Machine-learning estimates, not calculations

rock-salt PaN(111) deposited on fcc Ag(111) by ML-r2SCAN+rVV10 -> work of separation W_sep 2.67 J m-2